Estimated by a model fitted to DFT

hexagonal BN (No. 194), copper interstitial migration, 2+ charge state by ML-estimated r2SCAN → migration barrier 0.29 eV
monoclinic ZrO$_{2}$, Ba$_{\mathrm{Zr}}$-Mg$_{\mathrm{Zr}}$ pair by ML-estimated HSE06 (remark: shallow levels aren't counted) → transition level ε(0/-2) measured from the VBM 1.4 eV
monoclinic Ga$_{2}$O$_{3}$, Ta$_{\mathrm{Ga}}$-V$_{\mathrm{Ga}}$ pair by ML-HSE06 → pairing energy (Fermi level at the host's own trapped hole's level, isolated defects minus complex) -0.85 eV
monoclinic HfO$_{2}$, Be$_{\mathrm{Hf}}$-La$_{\mathrm{Hf}}$ pair by estimated HSE06 → pairing energy (Fermi energy at mid-gap, isolated defects minus complex) 0.28 eV
cubic GaP, N$_{\mathrm{P}}$-Li$_{\mathrm{i}}$ pair by ML-predicted HSE06 (remark: shallow levels aren't counted) → transition level ε(+1/-1) measured down from the CBM 0.11 eV
rutile SnO2 (P42/mnm), B on Sn's site next to N on O's site by surrogate HSE06 → pairing energy (B$_{\mathrm{Sn}}$ (q = 0) + N$_{\mathrm{O}}$ (q = +2) ⇌ (B$_{\mathrm{Sn}}$-N$_{\mathrm{O}}$) (q = +2), isolated defects minus complex) 3.43 eV
2H-MoS$_{2}$ (No. 194), O$_{\mathrm{S}}$-Cu$_{\mathrm{i}}$ pair by estimated HSE06 → pairing energy (O$_{\mathrm{S}}$ (q = 0) + Cu$_{\mathrm{i}}$ (q = +1) ⇌ (O$_{\mathrm{S}}$-Cu$_{\mathrm{i}}$) (q = +1), isolated defects minus complex) 0.2 eV
diamond-cubic Si (No. 227), gallium interstitial migration, neutral charge state by ML-estimated HSE06 → migration barrier 1.26 eV